Machine-learning estimates, not calculations

orthorhombic calcium zirconate (100)/cubic perovskite potassium magnesium hydride (110) by ML-estimated r²SCAN+rVV10 → interfacial work of separation 2.01 J/m2
interface between thallium(0001) and Re-terminated rhenium diboride-structured rhenium diboride (0001) by ML-estimated r²SCAN+rVV10 (remark: this method has passed no lab check, and failed one on pairs that react) → interfacial work of separation 2.12 J/m2